A machine-learned model estimated all of the following values to approximate the stated functional; they are not calculations or measurements. Some random noise has been added.

The solute segregation energy (energy with the dopant at its preferred interface site less that with it in the semiconductor) for the amorphous Si0.7Ge0.3O2/Si (001) interface with interstitial fluorine (remark: an idealized interface; a learned potential made the glass), according to surrogate DFT (r2SCAN), is about -3.36 eV.
Surrogate DFT (r2SCAN) predicts the segregation energy (negative when the best interface site is more stable than a site inside the semiconductor) for an extra zinc atom between lattice sites at the junction of Sc and SiGe (110) (remark: an idealized interface) to be about -2.80 eV.
In the surrogate DFT (r2SCAN) description of chlorine at an interstitial site located at the Si (001)/CuAl (relaxed from COD 9017528) boundary (remark: an idealized interface), the segregation energy is -2.09 eV.
The table lists the surrogate DFT (r2SCAN) energy of segregation (dopant at the optimal interface site minus dopant in the semiconductor) for the N_Si substitutional defect at the buried interface of Mo3Ge (A15)-covered Si (110) (remark: an idealized interface) as -1.67 eV.
Here the solute segregation energy (energy with the dopant at its preferred interface site less that with it in the semiconductor) for tin at a site normally held by Si at the Mo (bcc)/SiGe (110) interface (remark: an idealized interface) is given by surrogate DFT (r2SCAN) as -0.06 eV.
Turning to one aluminum atom in place of a host Si atom at the Si (001) face beneath a layer of NiSb (remark: an idealized interface), the surrogate DFT (r2SCAN) energy of segregation (dopant at the optimal interface site minus dopant in the semiconductor) amounts to -0.9 eV.
Density functional theory with surrogate DFT (r2SCAN) puts the energy of segregation (dopant at the optimal interface site minus dopant in the semiconductor) for the IrGe (MnP type)/SiGe (110) interface with the chromium interstitial (remark: an idealized interface) at -1.8 eV.
The surrogate DFT (r2SCAN) result for the dopant segregation energy of an extra iron atom between lattice sites at the buried interface of TiSi2-covered Ge (111) (remark: an idealized interface) is -2.8 eV.
Density functional theory with surrogate DFT (r2SCAN) puts the segregation energy (minimum dopant energy over interface sites minus its energy within the semiconductor) for one beryllium atom in place of a host Si atom placed at the Pt2Si (ThH2 type)-on-SiGe (001) interface (remark: an idealized interface) at -1.02 eV.
If you need the interface segregation energy (referenced to the dopant inside the semiconductor, negative if the best interface site attracts it) for one bismuth atom in place of a host Ge atom at the interface between Mo3Si and Ge (001) (remark: an idealized interface), surrogate DFT (r2SCAN) gives -1.3 eV.
